| Compound | Space group | Case | Theory | Remark | Result |
|---|---|---|---|---|---|
| monoclinic BiCa₂F | #14 | Hᵢ defect, in the growth environment that most promotes this defect | ML-r2SCAN+rVV10 with HSE06 band edges | further charges may be stable | formation energy with Fermi level at valence band top (charge +1) 0.95 eV |
| monoclinic Ag₂Ba₃In₄ | #12 | - | ML-DFT (r2SCAN) | - | interband ε2 (1.25 eV) 26.4 |